Values estimated by a neural network for known or invented materials (not simulated directly):

Calculations on ScTa10CrCu4 (P6/mmm, #191) with ML-DFT-r2SCAN yield an optical dielectric constant (real part, 633 nm) of -3.6. Calculations on Sc2Co3Al (R-3m) with ML-DFT-r2SCAN yield an optical dielectric constant (real part, 633 nm) of -3.8. With ML-DFT-r2SCAN, we obtain for Mg5Al4 (P63/mcm, #193) an optical dielectric constant (real part, 633 nm) of -35.0. Calculations on Rh4AuIn5 (P4/mmm) with ML-DFT-r2SCAN yield an optical dielectric constant (real part, 633 nm) of -3.3.